Estimates, from a fitted model

# ML-estimated E_g^dir [electron volts]; ML-estimated band gap [eV]; ML-estimated high-frequency dielectric constant
Na9YbP4 0.99 1.02 6.5
ErS3Ag9Br6 2.19 1.64 5.3
BaLaCuSe3 2.20 2.09 6.4
TcBr 1.42 1.33 7.4